The ML-estimated lattice thermal conductivity of Ba2.6Ni11.4As7, for what it's worth, is 2.67 W/mK.